Machine-learning estimates for known or invented materials.

[ML-DFT (PBEsol)] CaPt3O6 (#71): shear modulus = 69 GPa
[ML-r2SCAN+rVV10] Zn16Hg4Te15S5 (#4): B_0 = 54 GPa
[ML-HSE06 hybrid DFT] Zr6NpMn2Si8O35 (#14): predicted bandgap energy = 2.38 eV
[ML-HSE06 hybrid DFT] SbAs3Te6 (P21/m), (010) surface, from the bulk band edges: ionization potential (IP) = 4.92 eV
[ML-r2SCAN meta-GGA] NiAl on 3C-SiC(110): interfacial energy = 2.50 J/m2
[ML-r2SCAN with hybrid band edges] amorphous Hf0.6Y0.4O1.8 on Ga2AsSb (remark: a learned potential made the glass; this method failed a lab check): electron barrier from Ga2AsSb into Hf0.6Y0.4O1.8 = 2.53 eV
[ML-r2SCAN meta-GGA] Mo2B (#162), neutral Mo vacancy (V_Mo), at the Mo-rich extreme: formation energy = 2.80 eV
[ML-r2SCAN meta-GGA] Yb2InS (R3m): B_0 = 50.6 GPa
[ML-r2SCAN+U] SrTa4O8 (Cm), neutral O vacancy, O-rich: formation energy = 6.04 eV
[ML-r2SCAN meta-GGA] Si2Ag4Hg2TeSe10 (110) surface (#2): ionization potential (IP) = 5.47 eV
[ML-r2SCAN meta-GGA] TiNb12ZnO15 (#194): enthalpy of formation = -2.29 eV atom⁻¹
[ML-r2SCAN with HSE06 band edges] Pb on AlGaN2(10-10) (remark: this method failed a lab check): n-type barrier height = 1.98 eV